Estimated by a model fitted to DFT

At the ML-estimated HSE06 level, Br migration by the interstitial mechanism in HfSiO4 in I41/amd (zircon-type, charge +3) shows a migration barrier of 0.92 eV.